# A fitted model's guesses for known or invented materials

ML-r2SCAN+rVV10 with HSE06 band edges gives monolayer ZrNCl on CoSi2(110) (remark: this method failed a lab check) a ΦBn of 0.34 eV. ML-r2SCAN meta-GGA predicts that a neutral Po vacancy in Ti3SiPo6 (space group R-3) (in the polonium-rich limit) has a ΔEf of 1.73 eV. ML-r2SCAN+rVV10 with HSE06 band edges gives trigonal SrMg2Bi2(0001) on top of orthorhombic BaSiO3(001) a valence band lineup (SrMg2Bi2 measured from BaSiO3) of 4.89 eV. ML-r2SCAN meta-GGA gives Ba7Po2Pd2O14 (space group C2/c) a static dielectric constant ε0 of 20.7. ML-r2SCAN meta-GGA gives BaHfZrPbO6 (space group Pbam) an electron band mass of 0.58 m_e. ML-r2SCAN meta-GGA predicts that the (Sr_Pt + Pt_Sr) defect complex in cubic Laves phase SrPt2 (charge: 0) has a formation energy of a pair of neighbouring anti-site defects of 4.19 eV. ML-r2SCAN meta-GGA predicts that MgBe3Se4 (space group I-42m) (for T = 300 K) has a monoisotopic lattice thermal conductivity of 29.3 W/m-K. ML-r2SCAN meta-GGA gives Pt3Ga on InAlP2(001) an interfacial energy of 0.10 J/m^2. an ML model of a dielectric-dependent hybrid + spin-orbit coupling gives the CaTiO3/SrZrxTi1−xO3 (x = 0.75) heterojunction on SrTiO3(001) (remark: this method failed a lab check) a conduction band lineup (SrZr0.75Ti0.25O3 measured from CaTiO3) of 0.57 eV. ML-r2SCAN meta-GGA gives Ni2As (space group Fm-3m) an average linear thermal expansion coefficient at 300 K of 13.7 ppm/°C. ML-HSE06 hybrid DFT gives GdNiNb6 (space group P312) a predicted bandgap of 0.00 eV. ML-r2SCAN meta-GGA predicts that HfScCu2Pt2Au2 (space group Fm-3m) has an electron-phonon resistivity at 300 K of 19.7 μΩ·cm.